Approximate values from a learned model for possibly hypothetical materials

formula & symmetry & system & method & remark & result \\
\hline
tetragonal intermetallic SrAu$_{3}$Ga$_{4}$ & P4/mmm & - & ML-r2SCAN & - & single-crystal elastic constant C11 115 GPa \\
SrMgMn2IrF14 & P2 & - & ML-r2SCAN shifted to the HSE06 gap & - & long-wavelength limit of the optical refractive index n$_{∞}$ 1.63 \\
monoclinic PuS$_{2}$Br$_{2}$ & C2/m & - & ML-r2SCAN+rVV10 & - & estimated electronic band gap E$_{g}$ with SOC included 0.54 eV \\
Zn3CrMoO9 & R3m & - & ML-r2SCAN with spin–orbit coupling & - & E$_{g}$ (r2SCAN+SOC) 2.34 eV \\
rhombohedral niobium carbide Nb$_{3}$C$_{2}$ & R$\bar{3}$c & - & ML-r2SCAN & - & bulk modulus of elasticity 263 GPa \\
olivine-type Mn$_{2}$SnSe$_{4}$ & - & 300 K & ML-r2SCAN & - & c-axis lattice thermal conductivity 1.36 W/m-K \\
Hg$_{0.625}$Zn$_{0.375}$S$_{0.8125}$Te$_{0.1875}$–ZnSe$_{1-x}$Te$_{x}$ (x = 0.1875) heterointerface, (001) orientation, at the in-plane lattice constant of InP & - & - & ML-HSE06 with spin–orbit coupling & - & estimated band gap E$_{g}$ of Hg$_{0.625}$Zn$_{0.375}$S$_{0.8125}$Te$_{0.1875}$ 0.81 eV \\
tetragonal zirconium platinum copper antimonide Zr$_{2}$Pt$_{2}$CuSb & I$\bar{4}$2d & - & ML-r2SCAN & - & conduction-band density-of-states effective mass 1.79 mₑ \\
NiWO4 & P-1 & - & ML-r2SCAN+U & - & estimated electronic band gap E$_{g}$ with SOC included 3.12 eV \\
hexagonal intermetallic Y$_{6}$FeGa$_{2}$ & P$\bar{6}$2m & - & ML-r2SCAN & - & logarithmic volume derivative of the magnetic moment 0.69 \\
Hf5Al & P-62m & - & ML-r2SCAN & probably metallic, and in good metals electrons carry most of the heat & lower limit of lattice thermal conductivity 0.617 W/m-K \\
WS2 & R3m & Br on S's site, in the growth that favours it most & ML-r2SCAN+rVV10 with HSE06 band edges & further charges may be stable & formation energy E$_{f}$ of the defect with charge -1 for a Fermi level at the top of the valence band 3.77 eV \\
monoclinic intermetallic Pd$_{2}$WAl & Pm & - & ML-r2SCAN & - & ω$_{p}$,min 3.83 eV \\
rhombohedral aluminum indium gallium antimonide AlInGaSb$_{3}$ & R$\bar{3}$c & - & ML-r2SCAN+rVV10 shifted to the HSE06 gap & - & estimated energy difference ΔE (absorption onset minus band gap) 0.197 eV \\
orthorhombic intermetallic Hf$_{3}$Mg$_{10}$Nb$_{2}$Fe$_{5}$ & Pmm2 & - & ML-r2SCAN & - & ε$_{2}$^inter(2 eV) 22.4 \\
tetragonal aluminum manganese gallium oxide AlMnGaO$_{4}$ & P4$_{1}$22 & - & ML-r2SCAN+U and HSE06 & - & longitudinal d$_{max}$ 0.0 pC/N \\